Surrogate-model predictions

cubic VH₂(111)/orthorhombic Ca₂GeO₄(010) by ML-predicted r2SCAN+rVV10 (remark: this method failed a lab check: work of separation) => interfacial work of separation 0.78 J/m2
cubic C(100)/monoclinic ScTaO₄(110) by ML-predicted r2SCAN+rVV10 => interfacial work of separation 1.31 J/m2
tetragonal LaCuOS(001)/cubic FeS₂(100) by ML-predicted r2SCAN+rVV10 => interfacial work of separation 1.37 J/m2
orthorhombic ZrTe₅(010)/tetragonal PdHg(110) by ML-predicted r2SCAN+rVV10 => interfacial work of separation 0.66 J/m2
tetragonal Pd₄S(100)/orthorhombic Ni₂Si(001) by ML-predicted r2SCAN+rVV10 => interfacial work of separation 4.21 J/m2
hexagonal AuSn(10-10)/tetragonal BaNb₇O₉(001) by ML-predicted r2SCAN+rVV10 => interfacial work of separation 0.94 J/m2
rhombohedral CaCN₂(01-12)/tetragonal CaGeN₂(100) by ML-predicted r2SCAN+rVV10 => interfacial work of separation 1.38 J/m2
P63/m Nb3Se4(10-10) on R3m Sb2TeSe2(0001) by ML-predicted r2SCAN+rVV10 (remark: this method failed a lab check: work of separation) => interfacial work of separation 0.74 J/m2
trigonal MgO₂H₂(0001)/cubic GaSb(111)B by ML-predicted r2SCAN+rVV10 => interfacial work of separation 0.53 J/m2
monoclinic LaTaO₄(100)/cubic CdF₂(110) by ML-predicted r2SCAN+rVV10 => interfacial work of separation 1.96 J/m2
tetragonal Ni₂B(211)/cubic GaN(111)A by ML-predicted r2SCAN+rVV10 (remark: this method failed a lab check: work of separation) => interfacial work of separation 3.81 J/m2
I4/mmm MoSi2(101) on Pnma IrSi(101) by ML-predicted r2SCAN+rVV10 => interfacial work of separation 4.61 J/m2
hexagonal YSF(0001)/trigonal CaZn₂As₂(0001) by ML-predicted r2SCAN+rVV10 => interfacial work of separation 0.78 J/m2
Fm-3m Rb2PtCl6(111) on P-6m2 InSe(0001) by ML-predicted r2SCAN+rVV10 => interfacial work of separation 0.23 J/m2
CuAu(101) on Mo2B(101) (CuAl2 structure) by ML-predicted r2SCAN+rVV10 (remark: this method has passed no lab check, and failed one on pairs that react) => interfacial work of separation 3.41 J/m2
cubic HfN(100)/trigonal Ta₂C(0001) by ML-predicted r2SCAN+rVV10 => interfacial work of separation 2.96 J/m2
Fdd2 Au2O3(100) on Fm-3m K2O(111) by ML-predicted r2SCAN+rVV10 => interfacial work of separation 1.58 J/m2
rhombohedral CaPdF₆(01-12)/cubic LiF(100) by ML-predicted r2SCAN+rVV10 => interfacial work of separation 0.2 J/m2
Pm-3m MgPd(110) on R-3c Al2O3(0001) by ML-predicted r2SCAN+rVV10 (remark: this method failed a lab check: work of separation) => interfacial work of separation 1.67 J/m2
Au(111)–Nb₂C(01−12) interface by ML-predicted r2SCAN+rVV10 (remark: this method has passed no lab check, and failed one on pairs that react) => interfacial work of separation 3.27 J/m2
cubic Pb(111)/tetragonal FeNi(001) by ML-predicted r2SCAN+rVV10 => interfacial work of separation 2.41 J/m2
cubic ThSe(100)/hexagonal LaSeF(0001) by ML-predicted r2SCAN+rVV10 (remark: this method failed a lab check: work of separation) => interfacial work of separation 0.94 J/m2
F-43m CuCl(110) on I-42m Cu2HgGeS4(110) by ML-predicted r2SCAN+rVV10 => interfacial work of separation 0.64 J/m2
cubic HoTe(100)/orthorhombic BaAg₂(121) by ML-predicted r2SCAN+rVV10 => interfacial work of separation 1.01 J/m2